Machine-learning estimates, not calculations

* zinc-blende GaP, S on P's site next to Ta on Ga's site: ML-predicted HSE06 (remark: shallow levels aren't counted) transition level above valence band (+2/+1) 0.61 eV
* CoSi2 (Fm-3m), vacancy-mediated C diffusion, fluorite-type, on Co's site, paired with a vacancy of Co: ML-estimated r2SCAN diffusion barrier 2.78 eV
* cubic Sc2O3 (Ia-3), nearest-neighbor pair of W substituting for Sc and Sb in place of one Sc atom: ML-predicted HSE06 (remark: shallow levels aren't counted) ε(+1/0) measured down from the conduction band edge 1.08 eV
* bixbyite Y2O3, Te on O's site next to Zr on Y's site: ML-estimated HSE06 (remark: shallow levels aren't counted) distance of the 0/-1 level below the conduction band 0.65 eV
* 4H-SiC, one In atom in place of a host C atom and Cl at an interstitial site side by side: ML-HSE06 charge-conserving binding energy for In_C(-1) + Cl_i(-1) → In_C–Cl_i(-2) 0.11 eV
* baddeleyite-type HfO2, substitutional Te on the O sublattice paired with a Hf vacancy: estimated HSE06 (remark: shallow levels aren't counted) ε(0/-2) referenced to the valence band edge 2.63 eV
* beta-Ga2O3, Li on Ga's site next to interstitial N: ML-HSE06 (remark: shallow levels aren't counted) transition level above valence band (-2/-3) 3.92 eV
* α-quartz GeO2, S on O's site next to interstitial Ni: surrogate HSE06 binding energy (positive if they attract) (S_O(0) + Ni_i(0) → S_O–Ni_i(0)) 0.3 eV
* m-ZrO2, In on Zr's site next to Ti on Zr's site: estimated HSE06 (remark: shallow levels aren't counted) location of ε(0/-1) above the valence band edge 0.67 eV
* bulk 2H-MoS2, nearest-neighbor pair of interstitial hydrogen and interstitial carbon: surrogate HSE06 (remark: shallow levels aren't counted) ε(0/-1) − E_V 1.2 eV
* orthorhombic Si2N2O, Ca on Si's site next to Ga on Si's site: ML-predicted HSE06 binding energy in the neutral charge state 1.04 eV
* HfZrO4 (Pc), Sb_Hf substitutional defect with Ga substituting for Hf as its nearest neighbour, an ordered alloy: ML-estimated HSE06 (remark: shallow levels aren't counted) position of the +2/+1 level above the VBM 0.45 eV
* bixbyite In2O3 (Ia-3, No. 206), silicon at the indium position paired with the vanadium interstitial: surrogate hybrid DFT (HSE06) binding energy (positive if they attract) (Fermi level at the conduction band's bottom) 0.58 eV
* 2H-WS2, Nb on W's site next to Si on W's site: ML-predicted HSE06 (remark: shallow levels aren't counted) -2/-3 charge-state transition energy above the VBM 1.28 eV
* YOF, +4 state of mobile interstitial Hf, rhombohedral: ML-predicted r2SCAN long-range migration barrier 2.43 eV
* cubic GaAs, nearest-neighbour pair of the Ta_Ga substitutional defect and substitutional Ti on the Ga site: ML-predicted HSE06 binding energy with pair and constituents neutral 0.2 eV
* diamond (C), N at a site normally held by C next to Be at an interstitial site: ML-predicted HSE06 (remark: shallow levels aren't counted) +1/0 level relative to the VBM 3.12 eV
* InGaZnO4 (P2/m), complex of Li replacing a Ga atom and Mg substituting for Zn, an ordered alloy: ML-predicted HSE06 binding energy (positive if they attract) (Li_Ga(-2) + Mg_Zn(0) → Li_Ga–Mg_Zn(-2)) 0.03 eV
* wurtzite AlN, Ga in place of one Al atom next to a C atom at an interstitial site: ML-HSE06 (remark: shallow levels aren't counted) position of the +2/+1 level above the VBM 1.74 eV
* β-Si3N4, Ca substituting for Si paired with an O_i interstitial: ML-estimated HSE06 (remark: shallow levels aren't counted) (-2/-4) level measured from the valence band maximum 3.57 eV
* diamond cubic Si, Cu_i-Fe_i pair: estimated HSE06 (remark: shallow levels aren't counted) transition level above valence band (+2/+1) 0.29 eV
* wurtzite GaN, +3 state of interstitial Zr atoms: estimated r2SCAN migration barrier 1.56 eV
* InGaAs2, interstitial Sn atom, q = 0, ordered zinc-blende: estimated r2SCAN migration barrier 0.58 eV
* zinc-blende ZnTe, N on interstitial sites carrying total charge +1: ML-r2SCAN migration barrier 0.78 eV